According to ML-r2SCAN+rVV10, the Ca-terminated orthorhombic perovskite-structured CaTiO3(010)–In(101) interface (remark: this method failed a lab check) has an interface separation energy of 0.67 J/m2. At the ML-r2SCAN+rVV10 level, the orthorhombic perovskite-structured YAlO3(010)–Rh(111) interface (remark: this method failed a lab check) shows an interface separation energy of 2.09 J/m2. According to ML-r2SCAN+rVV10, the delafossite-structured PtCoO2(11−20)–Sb(0001) interface (remark: this method failed a lab check) has an interface separation energy of 1.12 J/m2. At the ML-r2SCAN+rVV10 level, the ilmenite-structured ZnTiO3(0001)–Re(0001) interface (remark: this method failed a lab check) shows an interface separation energy of 1.29 J/m2. According to ML-r2SCAN+rVV10, the anti-CdI2-structured Ta2C(01−11)–Ag(001) interface (remark: this method failed a lab check) has an interface separation energy of 2.50 J/m2. According to ML-r2SCAN+rVV10, the Sn-terminated 211 MAX-structured Ti2SnC(0001)–Mg(0001) interface (remark: this method failed a lab check) has an interface separation energy of 1.62 J/m2. According to ML-r2SCAN+rVV10, the B-terminated aluminium diboride-structured ZrB2(0001)–CuZn(110) interface (remark: this method failed a lab check) has an interface separation energy of 3.77 J/m2. According to ML-r2SCAN+rVV10, the Ta-terminated aluminium diboride-structured TaB2(0001)–Co(0001) interface (remark: this method failed a lab check) has an interface separation energy of 5.38 J/m2. According to ML-r2SCAN+rVV10, Fe(110) on MgTiO3(0001) (ilmenite structure) (remark: this method failed a lab check) has an interface separation energy of 1.16 J/m2. At the ML-r2SCAN+rVV10 level, Os(0001) on Ti2N(101) (anti-rutile structure) (remark: this method failed a lab check) shows an interface separation energy of 3.99 J/m2. According to ML-r2SCAN+rVV10, the rock salt-structured NbN(110)–Ir(111) interface (remark: this method failed a lab check) has an interface separation energy of 4.25 J/m2. According to ML-r2SCAN+rVV10, the anti-rutile-structured Ti2N(111)–Au(001) interface (remark: this method failed a lab check) has an interface separation energy of 2.93 J/m2.